Compound  Symmetry  Case  Theory  Site-exchange energy for two neighboring atoms [eV]
triclinic La3Ni2O14Sb3  P-1  pair of La_Ni and Ni_La antisite defects, charge: 0  ML-r²SCAN+U  2.5
hexagonal GaNi3  P63/mmc  pair of Ni_Ga and Ga_Ni antisite defects, charge: 0  ML-r2SCAN  1.1
hexagonal LaMgTl  P-62m  pair of Tl_Mg and Mg_Tl antisite defects, charge: 0  ML-r2SCAN  1.0
orthorhombic AlAuTe4Zn2  Pmn21  pair of Au_Zn and Zn_Au antisite defects, charge: 0  ML-r²SCAN+rVV10  0.3
tetragonal As2BeCs2Mg  I-4m2  pair of As_Be and Be_As antisite defects, charge: 0  ML-r2SCAN  2.6
orthorhombic MoNbTe8V2  Pmm2  Mo–V exchange defect, charge: 0  ML-r2SCAN  0.2
orthorhombic B2Zr  Cmcm  pair of B_Zr and Zr_B antisite defects, charge: 0  ML-r2SCAN  11.4
tetragonal Te3Zr2  P-4c2  pair of Te_Zr and Zr_Te antisite defects, charge: 0  ML-r2SCAN  4.7
orthorhombic Al4Hf2Mo3  Fmmm  pair of Mo_Al and Al_Mo antisite defects, charge: 0  ML-r2SCAN  1.1
hexagonal InNZr2  P63/mmc  pair of In_Zr and Zr_In antisite defects, charge: 0  ML-r2SCAN  3.8
rhombohedral CaS3Sn  R-3  pair of Ca_Sn and Sn_Ca antisite defects, charge: 0  ML-r2SCAN  1.5
orthorhombic Lu3O9Sn2Ti  Pnma  pair of Lu_Ti and Ti_Lu antisite defects, charge: 0  ML-r²SCAN+U  1.3